Approximate values from a learned model for real and hypothetical materials.

With ML-r²SCAN, we obtain for Ba₄SiO₆ (R-3c) a polaron-renormalized hole effective mass of 5.0 m₀.

Calculations on Ba4MgMn3Se7S (Cmm2) with ML-r2SCAN+rVV10 and r2SCAN yield a polaron-renormalized hole effective mass of 3.43 m₀.